Surrogate-model predictions

| formula | theory | interfacial work of separation [J/m²] |
|---|---|---|
| ZrSe2(0001)/AlF3(10-11) interface | surrogate r2SCAN+rVV10 | 0.1 |